Estimates, from a fitted model

compound | ML-estimated shear modulus μ [gigapascals]
Zr3InCN 100
V5Ga2C3 130
AgGaTeSe (Cc) 17
SrH4SeO6 (C2/c) 15
MgInGaSe3.68S0.32 18
AlFe2Ru 90
La2SnNi9 54
TlCl0.06F0.94 9
KCr3Fe3F19 30
Sr3Si2B6O16 62
ZrGe 75
Zr1.74Ni2Pb1.26 57
Zn8Si3Mg2O16 48
ZnTl4Ge2S7 12
Ta0.81Co0.9Fe0.1Sb 71
Zr0.8Ti0.2CoSb 80